formula & space group & method & remark & dE_g/dP [meV/GPa] \\
\hline
ThMoO$_{5}$ & C2/c, monoclinic & ML-r²SCAN & - & -13 \\
KHoSrF6 & C2/c & ML-r²SCAN & 4f levels left out & 84 \\
La2NiGaSe5 & Cmc21 & ML-r²SCAN & - & -21 \\
Ba$_{2}$Nb$_{2}$O$_{7}$ & Fd$\bar{3}$m, cubic & ML-r²SCAN & - & 11 \\
BaCdOS & P63mc & ML-r²SCAN & - & 44 \\
RaMg$_{2}$(PO$_{4}$)$_{2}$ & I$\bar{4}$2m, tetragonal & ML-r²SCAN & - & 70 \\
Na3N & P63/mmc & ML-r²SCAN & - & 77 \\
Sr$_{2}$Mo$_{3}$O$_{8}$ & P6$_{3}$mc, hexagonal & ML-r2SCAN+U & - & -2 \\
Sc$_{5}$Al$_{3}$Br$_{12}$ & I$\bar{4}$m2, tetragonal & ML-r2SCAN+rVV10 & - & -19 \\
YIn$_{2}$N$_{3}$ & P$\bar{3}$m1, trigonal & ML-r2SCAN+rVV10 & - & 39 \\
SrCu$_{2}$O$_{3}$ & Cmmm, orthorhombic & ML-r²SCAN & - & 4 \\
MoSb$_{2}$N$_{4}$H$_{8}$Te$_{4}$ & C2/c, monoclinic & ML-r2SCAN+rVV10 & - & -122 \\
CaMg$_{12}$Zn$_{23}$O$_{36}$ & Cm, monoclinic & ML-r²SCAN & - & 18 \\
AgCuAlF$_{6}$ & C2/c, monoclinic & ML-r²SCAN & - & -60 \\
Li$_{2}$GaBS$_{4}$ & I$\bar{4}$, tetragonal & ML-r²SCAN & - & -23 \\
CaCd$_{2}$(AsO$_{4}$)$_{2}$ & P$\bar{1}$, triclinic & ML-r²SCAN & - & 34 \\
Sm(OH)$_{2}$F & Pnma, orthorhombic & ML-r²SCAN & 4f levels left out & 35 \\
Tl2ZnB6O11 & C2/c & ML-r²SCAN & - & -23 \\
CsFeTi$_{2}$O$_{6}$ & Immm, orthorhombic & ML-r2SCAN+U & - & 14 \\
Na$_{8}$GeO$_{6}$ & P6$_{3}$cm, hexagonal & ML-r²SCAN & - & 43 \\
Ca$_{2}$Ag$_{8}$Au$_{3}$F$_{21}$ & P$\bar{6}$2m, hexagonal & ML-r²SCAN & - & -34 \\
Ti2Nb2Ir2GaAl & C222 & ML-r²SCAN & - & -2 \\
NaO2 & Pnnm & ML-r²SCAN & - & -17 \\
K$_{4}$TiNiO$_{6}$ & P$\bar{1}$, triclinic & ML-r²SCAN & - & 5 \\
CaTm$_{2}$NiO$_{5}$ & Pnma, orthorhombic & ML-r2SCAN+U & 4f levels left out & -16 \\
CsBaCaH$_{3}$S & P4/nmm, tetragonal & ML-r²SCAN & - & -38 \\
Cu$_{2}$NiVSe$_{4}$ & P$\bar{4}$2m, tetragonal & ML-r2SCAN+rVV10 & - & -18 \\
Sr6MnBi(BO3)6 & P-1 & ML-r2SCAN+U & - & 3 \\
Ag2AlBr5 & Cmcm & ML-r²SCAN & - & -26 \\
Mn$_{3}$Te$_{2}$S & Pc, monoclinic & ML-r2SCAN+rVV10 & - & -76 \\
ZnSiN$_{3}$H$_{6}$Br$_{3}$ & C2/c, monoclinic & ML-r2SCAN+rVV10 & - & 50 \\
Ra$_{3}$Ca$_{9}$Bi$_{2}$N$_{10}$ & P2$_{1}$, monoclinic & ML-r²SCAN & - & -4 \\